| Formula | Space group | System | Functional | Remark | Result |
|---|---|---|---|---|---|
| Y2AlSiO5N | P-4 | (110) surface, from the bulk band edges | ML-hybrid DFT (HSE06) | - | VBM depth below vacuum 5.77 eV |
| TbHg(100)/strontium titanate (100) | - | - | ML-r²SCAN+rVV10 with HSE06 band edges | this method failed a lab check; 4f levels left out | n-type Schottky barrier height 0.05 eV |
| Y2Rh3Pb5 | Cmc2_1, no. 36 | - | ML-DFT (r2SCAN) | - | plasma frequency ω_p 2.63 eV |
| SrZn5Sn3GeN9 | R-3 | - | ML-DFT (r2SCAN) | - | formation enthalpy -0.16 eV/atom |